Machine-learning estimates, not calculations

ML-DFT-HSE06 run on 4H-SiC (P63mc), Ag on Si's site next to interstitial Cr finished: binding energy (positive if they attract) (Ag_Si(-3) + Cr_i(+1) → Ag_Si–Cr_i(-2)) = 2.37 eV
estimated DFT-HSE06 run on 2H-WSe2 (P6_3/mmc), Zr–Cl defect pair (Zr_W–Cl_i) (remark: shallow levels aren't counted) finished: transition level below conduction band (0/-1) = 1.22 eV
ML-estimated DFT-HSE06 run on monoclinic HfO2 (P21/c), Al on Hf's site next to interstitial Mn finished: binding energy (positive if they attract) (Al_Hf(-1) + Mn_i(+1) → Al_Hf–Mn_i(0)) = 1.28 eV
estimated DFT-HSE06 run on 2H-MoS2, Li–Se defect pair (Li_Mo–Se_S) (remark: shallow levels aren't counted) finished: transition level below conduction band (-1/-2) = 0.66 eV
ML-predicted DFT-HSE06 run on anatase (TiO2), Te–Zn defect pair (Te_O–Zn_Ti) (remark: shallow levels aren't counted) finished: transition level below conduction band (+4/+2) = 1.93 eV
ML-DFT-HSE06 run on wurtzite GaN, Si–Ta defect pair (Si_N–Ta_Ga) finished: binding energy (positive if they attract) (between neutral defects) = 2.5 eV
ML-predicted DFT-HSE06 run on zinc-blende AlAs, Ti on the Al site paired with a vanadium interstitial finished: binding energy (positive if they attract) (between neutral defects) = 0.86 eV
ML-DFT-HSE06 run on baddeleyite (ZrO2), Se–Li defect pair (Se_O–Li_i) (remark: shallow levels aren't counted) finished: transition level above valence band (0/-1) = 4.98 eV
ML-predicted DFT-HSE06 run on beta-Ga2O3 (C2/m), As on O's site next to Nb on Ga's site finished: binding energy (positive if they attract) (As_O(-1) + Nb_Ga(0) → As_O–Nb_Ga(-1)) = 0.38 eV
ML-predicted DFT-HSE06 run on A-type La2O3, C–Cl defect pair (C_La–Cl_i) (remark: shallow levels aren't counted) finished: transition level above valence band (-4/-6) = 4.68 eV
ML-estimated DFT-HSE06 run on MgO (Fm-3m), P–Na defect pair (P_Mg–Na_i) (remark: shallow levels aren't counted) finished: transition level above valence band (-2/-3) = 6.43 eV
ML-DFT-HSE06 run on CaF2 (Fm-3m), Mg on Ca's site next to interstitial Cl finished: binding energy (positive if they attract) (Fermi level at the conduction band's bottom) = 0.35 eV
ML-estimated DFT-HSE06 run on ordered Hf0.5Zr0.5O2 (Pc), Sb–Ta defect pair (Sb_Zr–Ta_Hf), alloy in an ordered configuration finished: binding energy (positive if they attract) (Fermi level at the host's own trapped hole's level) = 0.02 eV
ML-DFT-HSE06 run on sinoite (Si2N2O), N–O defect pair (N_O–O_Si) (remark: shallow levels aren't counted) finished: transition level above valence band (0/-1) = 3.08 eV
surrogate DFT-r2SCAN run on InP (F-43m), Al migration by the interstitial mechanism, zinc-blende, charge +3 finished: migration barrier = 1.45 eV
surrogate DFT-HSE06 run on InGaZnO4 (P2/m), Hf on In's site next to Si on Ga's site, an ordered alloy finished: binding energy (positive if they attract) (Fermi level at the valence band's top) = -0.13 eV
ML-DFT-HSE06 run on bixbyite In2O3, Be–Be defect pair (Be_In–Be_In) finished: binding energy (positive if they attract) (Be_In(-1) + Be_In(0) → Be_In–Be_In(-1)) = 0.4 eV
estimated DFT-HSE06 run on alpha-quartz SiO2, P–Fe defect pair (P_Si–Fe_i) (remark: shallow levels aren't counted) finished: transition level below conduction band (+3/+2) = 7.29 eV
ML-predicted DFT-HSE06 run on cuprite (Cu2O), Ag–Cl defect pair (Ag_Cu–Cl_O) (remark: shallow levels aren't counted) finished: transition level above valence band (+1/-1) = 1.27 eV
estimated DFT-HSE06 run on HfSiO4 (I4_1/amd), In–vacancy defect pair (In_Hf–V_Hf) (remark: shallow levels aren't counted) finished: transition level above valence band (-3/-5) = 2.53 eV
estimated DFT-HSE06 run on Ge (Fd-3m), Sb migration by the vacancy mechanism, diamond-cubic, on Ge's site, paired with a vacancy of Ge, charge +1 finished: migration barrier = 0.96 eV
ML-DFT-HSE06 run on wurtzite AlN (P6_3mc), Ta–Ni defect pair (Ta_Al–Ni_i) (remark: shallow levels aren't counted) finished: transition level above valence band (+2/+1) = 3.34 eV
estimated DFT-r2SCAN run on rutile GeO2 (P4_2/mnm), Sr–vacancy pair moving on the Ge sublattice, net charge -6 finished: migration barrier = 2.73 eV
ML-DFT-HSE06 run on bixbyite Y2O3 (Ia-3), W–vacancy pair moving on the Y sublattice, net charge 0 finished: migration barrier = 3.35 eV
ML-DFT-r2SCAN run on rock-salt ZrN (Fm-3m), Ru–vacancy pair moving on the N sublattice finished: migration barrier = 4.31 eV
ML-predicted DFT-HSE06 run on Si-I, vanadium interstitial paired with a vanadium interstitial (remark: shallow levels aren't counted) finished: transition level above valence band (+1/0) = 0.73 eV
surrogate DFT-HSE06 run on zincite (ZnO), La–Fe defect pair (La_Zn–Fe_i) finished: binding energy (positive if they attract) (between neutral defects) = 0.04 eV
ML-estimated DFT-HSE06 run on alpha-BeO, La–vacancy defect pair (La_Be–V_O) finished: binding energy (positive if they attract) (La_Be(0) + v_O(0) → La_Be–v_O(0)) = 4.52 eV
ML-predicted DFT-HSE06 run on tetragonal SrTiO3 (I4/mcm), S on O's site next to Y on Ti's site finished: binding energy (positive if they attract) (S_O(+4) + Y_Ti(-1) → S_O–Y_Ti(+3)) = 0.19 eV
ML-predicted DFT-HSE06 run on ZnS (F-43m), Si migration by the vacancy mechanism, zinc-blende, on S's site, paired with a vacancy of S, charge +2 finished: migration barrier = 1.71 eV
surrogate DFT-HSE06 run on zinc-blende Si0.5Ge0.5, Sn–vacancy defect pair (Sn_Ge–V_Ge), alloy in an ordered configuration finished: binding energy (positive if they attract) (between neutral defects) = 0.46 eV
ML-estimated DFT-HSE06 run on zinc-blende ZnSe (F-43m), Ag on Zn's site next to interstitial Cl finished: binding energy (positive if they attract) (Fermi level at mid-gap) = -0.13 eV